## B1 LuN(100)/cubic HfW₂(111) interface
ML-r²SCAN+rVV10 results
remark: this method failed a lab check
interfacial work of separation: 2.84 J/m2

## (213)-oriented Cu₆TiO₈ surface in I4̄, No. 82
ML-r²SCAN+rVV10 results
specific surface energy: 1.18 J/m2

## Ca12Co2Po4Bi24Pt9 in I4/mmm
ML-r²SCAN+rVV10 results
K0: 56 GPa

## NbRhCa₂O₆ in P2₁/c, No. 14, Hᵢ defect
an ML model of the study of a defect (r²SCAN, against HSE06's band edges) results
remark: further charges may be stable
E_f(defect) at EF = (EV + EC)/2 for the most favorable chemical potentials: 1.10 eV

## Al₂GeO₄ in Ama2, No. 40, at 300 K
ML-DFT-r2SCAN results
isotope-pure lattice thermal conductivity (LTC): 10.8 W/m·K

## Fe₇AgF₁₂ in Im3̄, No. 204
ML-DFT-r2SCAN results
predicted energy band gap: 0.00 eV

## Sr6AlGa2Ge3Ir6 in Pmc21
ML-DFT-r2SCAN results
K0: 74 GPa

## Mg₃NaRbK₃Cl₁₁ in Pmc2₁, No. 26
ML-r²SCAN+rVV10 results
E_form: -2.27 eV/atom

## (102)-oriented PdCuO₂ surface in Pmmm, No. 47
ML-RPBE results
ΔE_ads(CO) at the RPBE level: -1.23 eV

## Li5Ce3S8 in R-3m
ML-r²SCAN+rVV10 results
predicted energy band gap: 0.00 eV

## GaZnNi in P4₂/mmc, No. 131
ML-r²SCAN+rVV10 results
intraband plasma frequency: 6.82 eV

## (0001)-oriented Tl₂V₅Pd₂N₆ surface in P3m1, No. 156
an ML model of the study of adsorption in HSE06+D4 (starting from r²SCAN+rVV10's structures) results
energy of adsorption of hydrogen from D4-corrected HSE06: -0.20 eV

## Ba0.5Pb0.5Hf0.75Sn0.25O3/La0.5Y0.5Sc0.75In0.25O3 on PrScO3(001)
an ML model of a dielectric-dependent hybrid+SOC results
remark: this method failed a lab check
conduction band offset (La₀.₅Y₀.₅Sc₀.₇₅In₀.₂₅O₃ relative to Ba₀.₅Pb₀.₅Hf₀.₇₅Sn₀.₂₅O₃): 1.83 eV

## ScPt3 on Si(111), with segregated Er
ML-DFT-r2SCAN results
areal energy density of the interface: -0.65 J/m2

## β-AlGaO₃–β-AlInₓGa₁₋ₓO₃ (x = 0.25) heterointerface grown on β-Al₁.₂₅Ga₀.₇₅O₃(010)
an ML model of a dielectric-dependent hybrid+SOC results
remark: this method failed a lab check
valence band offset (β-AlGaO₃ relative to β-AlIn₀.₂₅Ga₀.₇₅O₃): 0.05 eV

## Bi₈Cd₃Mg₂Sr₄K₆ in Fd3̄m, No. 227
ML-DFT-r2SCAN results
clamped-ion permittivity ε∞ computed with the r2SCAN functional: 10.2

## AlSbO₃ in P2₁2₁2₁, No. 19, V_{Al} defect, in the growth that favours it most
ML-r²SCAN with HSE06 band edges results
remark: further charges may be stable
ΔHf (EF = E_VBM + Eg/2): 3.26 eV

## bct In(101)/orthorhombic Ba₂ZnAs₂(010) interface
ML-r²SCAN+rVV10 results
remark: this method failed a lab check
interfacial work of separation: 0.77 J/m2

## GeRuTiO6 in P1
ML-DFT-r2SCAN results
predicted energy band gap: 0.28 eV

## W₅₀Si₂₁B₂₉ glass (at.%)
ML-DFT-r2SCAN results
remark: a learned potential made the glass
formation energy E_f: 0.08 eV/atom

## Zn₁₁Cs₈GeSe₁₆ in P1, No. 1
ML-r²SCAN, without spin-orbit coupling, over all directions results
average electron effective mass: 0.82 m_0

## AuCsC₂ in P4/mmm, No. 123
ML-DFT-r2SCAN results
predicted energy band gap: 2.14 eV

## Y3Ga6Pt2Au4 in C2, neutral Pt vacancy, Pt-rich
ML-DFT-r2SCAN results
ΔEf: 2.20 eV

## YIn/SiGe(110) stack
ML-r²SCAN with HSE06 band edges results
remark: this method failed a lab check
Ec − EF at the interface: 0.60 eV